Machine-learning estimates, not calculations

At the estimated HSE06 level, a complex of a Si dopant on a Ga site and the Mn interstitial in wurtzite GaN [P63mc] shows a binding energy (positive if they attract) (Fermi level at mid-gap) of -0.4 eV.
According to ML-predicted HSE06, a complex of As at a substitutional site and Li at a substitutional site in cubic diamond (C) has a binding energy (positive if they attract) (As_C(+1) + Li_C(-2) → As_C–Li_C(-1)) of 3.98 eV.
According to ML-HSE06, a complex of a Li dopant on an Al site and a Na dopant on an Al site in wurtzite AlN [P63mc] (remark: shallow levels aren't counted) has a transition level above valence band (+1/0) of 0.43 eV.
According to ML-estimated HSE06, a complex of a Ti dopant on a Zr site and an Y dopant on a Zr site in HfZrO4 [Pc] (ordered alloy) has a binding energy (positive if they attract) (Ti_Zr(-1) + Y_Zr(-1) → Ti_Zr–Y_Zr(-2)) of -0.11 eV.
At the estimated HSE06 level, a complex of a Br dopant on a S site and a N dopant on a S site in tungstenite (WS2) [P63/mmc] shows a binding energy (positive if they attract) (Br_S(+1) + N_S(-1) → Br_S–N_S(0)) of 0.61 eV.
At the estimated HSE06 level, Ca on Zr's site next to Re on Zr's site in monoclinic ZrO2 [P21/c] shows a binding energy (positive if they attract) (Fermi level at the conduction band's bottom) of -0.56 eV.
According to ML-estimated HSE06, Sn on Al's site next to interstitial Cu in θ-Al2O3 [C2/m] has a binding energy (positive if they attract) (Sn_Al(+1) + Cu_i(+1) → Sn_Al–Cu_i(+2)) of -0.43 eV.
At the estimated HSE06 level, Ni on Mo's site next to W on Mo's site in 2H-MoS2 [P63/mmc] (remark: shallow levels aren't counted) shows a transition level above valence band (-2/-3) of 1.4 eV.
At the estimated HSE06 level, a complex of a Ga dopant on a N site and the Co interstitial in h-BN shows a binding energy (positive if they attract) (Ga_N(+1) + Co_i(+1) → Ga_N–Co_i(+2)) of 1.03 eV.
According to ML-predicted HSE06, a complex of a vacancy on the O sublattice and the N interstitial in α-quartz SiO2 [P3221] has a binding energy (positive if they attract) (v_O(0) + N_i(-1) → v_O–N_i(-1)) of 0.76 eV.
According to surrogate HSE06, a complex of an Al dopant on a Cd site and the Mn interstitial in cubic CdTe (remark: shallow levels aren't counted) has a transition level above valence band (+2/+1) of 0.94 eV.
According to surrogate r2SCAN, Pt migration by the interstitial mechanism in LaAlO3 [R-3c] (rhombohedral, charge 0) has a migration barrier of 1.46 eV.